These calculated values have been blurred a little, so none is exact

sinoite (Si2N2O), vacancy of O next to a vacancy of Si by approximate HSE06 (remark: v_O–v_Si(-3) may not be converged; v_Si(-3) may not be converged; v_Si can rearrange into a lower defect) -> binding energy associated with v_O(0) + v_Si(-3) → v_O–v_Si(-3) 2.7 eV
α-quartz SiO2, B on Si's site next to Sn on Si's site by approximate HSE06 -> pair binding energy (B_Si(0) + Sn_Si(0) → B_Si–Sn_Si(0)) 0.07 eV
β-Ga2O3, vacant O site next to a V_O vacancy by approximate HSE06 -> binding energy (positive if they attract) (v_O(0) + v_O(0) → v_O–v_O(0)) -0.15 eV
β-Si3N4 [P63/m], O atom at an interstitial site beside a Ge_Si substitution by approximate HSE06 -> pair binding energy (Ge_Si(0) + O_i(0) → Ge_Si–O_i(0)) -0.05 eV
alpha-Al2O3 [R-3c], C on Al's site next to Zn on Al's site by approximate HSE06 (remark: C_Al–Zn_Al(-6) has rearranged away from the named sites; the host may rearrange around C_Al–Zn_Al(-6); C_Al–Zn_Al(-6) may not be converged; the host may rearrange around C_Al(-3)) -> binding energy of the pair in charge state -6 2.57 eV
ferroelectric orthorhombic HfO2, C occupying one O site in the first coordination shell of the C-on-O substitution by approximate HSE06 (remark: a level of C_O–C_O may be missing) -> binding energy (positive if they attract) (C_O(-1) + C_O(0) → C_O–C_O(-1)) 4.2 eV
silicon, Sn_Si substitutional defect and the Si monovacancy on neighbouring sites by approximate HSE06 (remark: the host may rearrange around v_Si(-2)) -> binding energy (attraction positive) for Sn_Si(0) + v_Si(-2) → Sn_Si–v_Si(-2) 1.33 eV
hafnon, HfSiO4, N_O substitutional defect with one F atom in place of a host O atom as its nearest neighbour by approximate HSE06 -> complex binding energy, F_O(+1) + N_O(0) → F_O–N_O(+1) 0.39 eV
wurtzite GaN, P_N-H_i complex by approximate HSE06 -> pair binding energy at total charge -1 0.07 eV
zinc-blende BAs, Si_As substitution paired with a Si_As substitution by approximate HSE06 -> binding energy in the neutral charge state -0.41 eV
4H-SiC, one As atom in place of a host Si atom and a single F interstitial on neighbouring sites by approximate HSE06 -> equilibrium binding energy at mid-gap 0.56 eV
In0.5Ga0.5As, with In and Ga in alternate (001) planes (the real alloy is mostly random), complex of a single Zn atom replacing Ga and the Ga monovacancy at nearest-neighbour separation by approximate HSE06 (remark: Zn_Ga–v_Ga(-1) can rearrange into a lower defect; Zn_Ga–v_Ga can rearrange into a lower defect; v_Ga can rearrange into a lower defect) -> binding energy in the neutral charge state -0.34 eV
zinc-blende GaAs [F-43m], Mg on Ga's site next to Sn on Ga's site by approximate HSE06 -> fixed-charge binding energy (q = 0) 0.29 eV
HfZrO4 [Pc], nearest-neighbor pair of tungsten replacing a hafnium atom and aluminum replacing a zirconium atom, an ordered alloy by approximate HSE06 -> complex binding energy with E_F at mid-gap 0.28 eV
rock-salt MgO, F on O's site next to Ti on Mg's site by approximate HSE06 -> binding energy (Fermi level at the valence band's top) -1.36 eV
bixbyite In2O3, nearest-neighbour configuration of Hf occupying one In site and the O interstitial by approximate HSE06 -> binding energy (positive if they attract) (between neutral defects) 1.23 eV
cubic Y2O3, V_O vacancy beside a Ca_Y substitution by approximate HSE06 -> binding energy (positive if they attract) (between neutral defects) 3.79 eV
zinc-blende GaP, extra, interstitial H atom paired with a H atom at an interstitial site by approximate HSE06 -> equilibrium binding energy at the conduction band's bottom 0.31 eV
α-quartz GeO2 [P3121], Hf_Ge substitutional defect and the F-on-O substitution on neighbouring sites by approximate HSE06 (remark: F_O–Hf_Ge(-1) has rearranged away from the named sites) -> binding energy with the Fermi level at the conduction band's bottom 0.61 eV
wurtzite AlN [P63mc], single Sc atom replacing Al with an empty Al lattice site as its nearest neighbour by approximate HSE06 (remark: Sc_Al–v_Al can rearrange into a lower defect; v_Al can rearrange into a lower defect) -> binding energy with the Fermi level at mid-gap 0.45 eV
germanium, Al_Ge substitutional defect next to H at an interstitial site by approximate HSE06 -> binding energy associated with Al_Ge(-1) + H_i(+1) → Al_Ge–H_i(0) 0.75 eV
h-BN, complex of an empty B lattice site and one Mg atom in place of a host B atom at nearest-neighbour separation by approximate HSE06 (remark: Mg_B–v_B(-2) may not be converged; Mg_B–v_B can rearrange into a lower defect; v_B can rearrange into a lower defect) -> association energy for Mg_B(-1) + v_B(-1) → Mg_B–v_B(-2) 2.1 eV
hexagonal La2O3 [P-3m1], Hf on La's site next to a vacancy of La by approximate HSE06 (remark: Hf_La–v_La(-4) may not be converged) -> association energy for Hf_La(-1) + v_La(-3) → Hf_La–v_La(-4) 0.17 eV
tetragonal SrTiO3 [I4/mcm], vacancy of O next to a vacancy of O by approximate HSE06 (remark: sensitive to the host's soft mode; the perfect host can distort, which the reference lacks; v_O–v_O(+4) may not be converged) -> binding energy, neutral complex from neutral partners -0.41 eV
zinc-blende InP, O_P substitution next to an In vacancy by approximate HSE06 (remark: O_P–v_In(+2) can rearrange into a lower defect; O_P–v_In can rearrange into a lower defect; the host may rearrange around O_P–v_In(+2); v_In(0) can rearrange into a lower defect; the host may rearrange around v_In(0); v_In can rearrange into a lower defect) -> pair binding energy (O_P(+1) + v_In(0) + h⁺ → O_P–v_In(+2)) 1.51 eV
bulk 2H-MoS2, P at a site normally held by S in the first coordination shell of one Cl atom in place of a host S atom by approximate HSE06 -> pair binding energy (Cl_S(0) + P_S(-1) → Cl_S–P_S(-1)) -0.32 eV
CaF2 [Fm-3m], Y_Ca-V_Ca pair by approximate HSE06 (remark: the host may rearrange around v_Ca(0)) -> binding energy with pair and constituents neutral 7.32 eV
InGaZnO4 [P2/m], H_i interstitial beside a vacant gallium site, an ordered alloy by approximate HSE06 (remark: the host may rearrange around v_Ga–H_i(+1); the host may rearrange around v_Ga(0); v_Ga can rearrange into a lower defect) -> defect-pair binding energy for v_Ga(0) + H_i(+1) → v_Ga–H_i(+1) 1.12 eV
anatase TiO2, N substituting for O with N on the O sublattice as its nearest neighbour by approximate HSE06 (remark: N_O–N_O(+6) may not be converged; a level of N_O–N_O may be missing) -> fixed-charge binding energy (q = +6) 2.78 eV
zinc-blende GaSb, nearest-neighbor pair of the Sb vacancy and Ga at a Sb site by approximate HSE06 (remark: Ga_Sb–v_Sb can rearrange into a lower defect; v_Sb can rearrange into a lower defect) -> complex binding energy with E_F at mid-gap 0.34 eV